{"formula": "hexagonal InS2", "sg": "P6_3/mmc", "xc": "ML-r²SCAN+D4", "bulk modulus [GPa]": 33.9}
{"formula": "monoclinic CuHgSbS3", "sg": "Cc", "xc": "ML-r²SCAN+rVV10", "bulk modulus [GPa]": 45.6}
{"formula": "Sc5In2S2", "sg": "Cmce", "xc": "ML-r2SCAN meta-GGA", "bulk modulus [GPa]": 78}
{"formula": "triclinic LaMg2B3O8", "sg": "P1", "xc": "ML-r²SCAN+rVV10", "bulk modulus [GPa]": 114}